Estimated by a model fitted to DFT

Compound, Case, Theory, Result
"Hf0.5Zr0.5O2 in hafnia's polar orthorhombic form, with Hf and Zr in alternate (001) planes", substitutional In on the Zr site next to Si at a site normally held by Hf, ML-predicted HSE06, binding energy of the complex formed via In_Zr(+1) + Si_Hf(+1) → In_Zr–Si_Hf(+2) 0.43 eV
zinc-blende GaAs, Y on Ga's site next to a vacancy of Ga, surrogate HSE06, complex binding energy for total charge -2 0.34 eV